Estimates, from a fitted model

Columns: ML-estimated highest Γ-point phonon frequency [cm⁻¹]; ML-estimated Debye temperature θ_D [kelvin]; ML-estimated bulk modulus B [GPa]; ML-estimated volume per atom [Å^3]; ML-estimated thermal conductivity [W/(m K)]
VSn$_2$PO$_6$: 1089, 287, 33.0, 14.9, 2.8
TbTeBr: 184, 161, 25.5, 34, 1.4
bismuth indium chloride Bi$_{0.15}$In$_{0.85}$Cl$_3$ [C2/m]: 315, 163, 16.8, 28, 0.69
Sr$_2$CaGe$_2$O$_7$: 845, 395, 86, 15.2, 2.0
nickel aluminum boride Ni$_{0.09}$Al$_{0.91}$B$_2$: 972, 873, 177, 8.6, 90
In21Ni10Pr4: 223, 262, 86, 20, 25
nickel zinc tin selenide Ni$_2$ZnSnSe$_4$: 243, 230, 57, 21, 1.4
aluminum nickel sulfide Al$_2$NiS$_4$: 517, 346, 52, 18.4, 4.5